| crystal | space group | system | functional | remark | result |
|---|---|---|---|---|---|
| GaYO3 | R-3c, No. 167 | - | ML-r2SCAN + SOC | - | k-linear spin-splitting coefficient of the valence band 0.000 eV Å |
| ScCs3O3 | C2/m, No. 12 | - | ML-r2SCAN+rVV10 shifted to the HSE06 gap | - | α_dir(589 nm) 0 per μm |
| Sn2ScSe4 | C2/m, No. 12 | - | ML-r²SCAN | - | vibrational free energy at 600 K -211 meV atom⁻¹ |
| S14H11Cl2N | P21, No. 4 | - | ML-r2SCAN+rVV10 shifted to the HSE06 gap | - | n_c(589 nm) 2.1 |
| Cr29Ti12Si15 | P63/mcm, No. 193 | - | ML-r²SCAN | - | longitudinal wave velocity 7.7 km/s |
| ordered Cd0.5Zn0.5SiP2 | I-4, No. 82 | interstitial sulfur | ML-r2SCAN, against HSE06's band edges | - | distance of the deepest charge transition level from the closer band edge 0.5 eV |
| CdCa3Cl8 | R-3m, No. 166 | - | ML-r2SCAN + SOC | - | k-linear spin-splitting coefficient of the valence band 0.000 eV Å |
| Hf5Mg2V3Pd5 | P1 | - | ML-r²SCAN | - | imaginary part of the interband dielectric function at 0.75 eV 49 |
| Pt3La2Ge | Fmmm, No. 69 | - | ML-r²SCAN | - | width of the hyperbolic region 0.00 eV |
| Ho3LiGeS7 | P63, No. 173 | - | ML-r2SCAN+rVV10 | - | effective hole mass along the crystallographic c axis 2.2 m0 |
| Bi2CoSc4 | I4/mcm, No. 140 | - | ML-r²SCAN | - | v_m 2.6 km/s |
| Im-3m Nb (110) deposited on P42/mnm MgSb2O6 (101) | - | - | ML-r2SCAN+rVV10 with HSE06 band edges | this method failed a lab check | hole injection barrier 3.4 eV |
| Os12Ti2Zr9Hf | P2/m, No. 10 | - | ML-r²SCAN | - | imaginary part of the dielectric function at 633 nm 27 |
| Pt6BiAg2Zn4 | Fmmm, No. 69 | - | ML-r²SCAN | - | ρ_0 × λ 16 ×10⁻¹⁶ Ω m² |
| Ir12Ca2Ge7 | P-6, No. 174 | - | ML-r²SCAN | - | density of states at the Fermi energy 0.35 per eV per atom |
| Zn3Pd2Ca3 | Cmcm, No. 63 | - | ML-r²SCAN | - | density of states at the Fermi energy 0.48 per eV per atom |
| BiZnMg6 | Amm2, No. 38 | - | ML-r²SCAN | - | longitudinal wave velocity 4.0 km/s |
| Mg5Cu4Al | P4/mmm | - | ML-r²SCAN | - | R(450 nm) 82 % |
| Au5PtBi2Sn2 | Immm, No. 71 | - | ML-r2SCAN+rVV10 | - | R(450 nm) 65 % |
| ThFr2F7 | C2/c, No. 15 | at a temperature of 300 K | ML-r²SCAN | - | median τ_ph (heat carriers) 5 ps |
| Cs2LiAlH6 | R-3m | - | ML-r²SCAN | - | sum of IR intensities 15241 km/mol |
| Sr2InYO5 | Cmc21 | at 300 K | ML-r²SCAN | - | frequency below which phonons contribute 50% of κ_L 63 cm-1 |
| BeSrAs2 | Fmm2, No. 42 | - | ML-r²SCAN | - | imaginary part of the interband dielectric function at 5 eV 10 |
| CaFeWO6 | P312 | - | ML-r2SCAN+U and PBEsol+U | - | maximum piezoelectric strain constant in shear 16 pC/N |